Machine-learning estimates, not calculations

Within ML-estimated HSE06, Sr on Hf's site next to interstitial Ni in polar orthorhombic HfO2 is found to have a pair binding energy at total charge +3 of 0.97 eV.

The Ta_Ga-Cr_i pair in wurtzite GaN was studied in surrogate HSE06 (remark: shallow levels aren't counted), where its thermodynamic +3/+2 level above the valence band equals 1.37 eV.

N on the Si sublattice next to one H atom in place of a host Si atom in 4H-SiC was studied in ML-HSE06, where its binding energy (positive if they attract) (H_Si(-2) + N_Si(0) → H_Si–N_Si(-2)) equals 1.73 eV.

Nb replacing an Al atom beside Mg in place of one Al atom in theta-Al2O3 (C2/m) was studied in estimated HSE06 (remark: shallow levels aren't counted), where its ε(+1/0) above the valence band maximum equals 3.7 eV.